# Learned estimates of DFT results for real and hypothetical materials (not simulated directly)

formula; symmetry; system; method; heat of solution ΔH_sol from the pure element [eV]
Mn; P63/mmc; dilute Mg solute; ML-r²SCAN; 0.30